Machine-learning estimates, not calculations

| formula | symmetry | system | functional | E<sub>bind</sub> (Y<sub>Zr</sub><sup>-1</sup> + Zr<sub>O</sub><sup>+4</sup> -> (Y<sub>Zr</sub>-Zr<sub>O</sub>)<sup>+3</sup>, positive = bound) [eV] |
|---|---|---|---|---|
| monoclinic Hf1 O4 Zr1 | Pc | Y at the Zr position paired with a Zr antisite on the O site, atomically ordered alloy | ML-HSE06 | 1 |